Estimated by a model fitted to DFT

estimated HSE06 hybrid DFT gives a complex of a Mg-for-Ga substitution and a Ti-for-Ga substitution in zinc-blende gallium phosphide (remark: shallow levels aren't counted) a trap level Et − Ev (0/-1) of 1.36 eV.
ML-estimated HSE06 hybrid DFT predicts that Bi on C's site next to C on Si's site in 4H-SiC in P63mc (remark: shallow levels aren't counted) has a trap level Et − Ev (+2/+1) of 0.42 eV.
ML-predicted HSE06 hybrid DFT predicts that a complex of a La-for-In substitution and a Ti-for-In substitution in bixbyite indium oxide in Ia-3, no. 206 (remark: shallow levels aren't counted) has a trap level Et − Ev (+2/+1) of 0.18 eV.
ML-estimated HSE06 hybrid DFT gives a complex of a W-for-In substitution and the vanadium interstitial in InGaZnO4 (IGZO) in P2/m, no. 10 (an ordered alloy) (remark: shallow levels aren't counted) a trap level Et − Ev (+5/+4) of 1.46 eV.
ML-estimated HSE06 hybrid DFT gives a complex of a Ti-for-Al substitution and the Ni interstitial in alpha-alumina in R-3c, no. 167 (remark: shallow levels aren't counted) a trap level Et − Ev (+1/0) of 4.32 eV.
surrogate HSE06 hybrid DFT gives a complex of a Se substitutional and a C interstitial in cubic diamond (carbon) (remark: shallow levels aren't counted) a trap level Et − Ev (0/-1) of 4.59 eV.
ML-estimated HSE06 hybrid DFT gives a complex of a Ga-for-Ca substitution and a P-for-F substitution in CaF2 (calcium fluoride) in Fm-3m, no. 225 (remark: shallow levels aren't counted) a trap level Et − Ev (+1/0) of 4.38 eV.
surrogate HSE06 hybrid DFT predicts that a complex of a Lu-for-B substitution and a Sc-for-B substitution in c-boron nitride (remark: shallow levels aren't counted) has a trap level Et − Ev (+1/0) of 0.86 eV.
estimated HSE06 hybrid DFT predicts that a complex of a Si-for-O substitution and the Co interstitial in antiferrodistortive strontium titanate (remark: shallow levels aren't counted) has a trap level Et − Ev (+8/+6) of 1.55 eV.
ML-estimated HSE06 hybrid DFT gives a complex of an As-for-W substitution and a Mn-for-W substitution in 2H-tungsten diselenide in P63/mmc, no. 194 (remark: shallow levels aren't counted) a trap level Et − Ev (0/-1) of 0.98 eV.
ML-HSE06 hybrid DFT gives Be on Al's site next to Na on Al's site in wurtzite AlN in P63mc (remark: shallow levels aren't counted) a trap level Et − Ev (+1/0) of 0.48 eV.
surrogate HSE06 hybrid DFT gives a complex of a Ba-for-Hf substitution and a Cd-for-Hf substitution in monoclinic hafnium oxide in P21/c, no. 14 (remark: shallow levels aren't counted) a trap level Et − Ev (+1/0) of 0.57 eV.